Values estimated by a neural network.

With ML-r2SCAN+rVV10 with HSE06 band edges, we obtain for monolayer SnO on TaS2 (remark: this method failed a lab check) a barrier height Φ_Bn of 3.3 eV.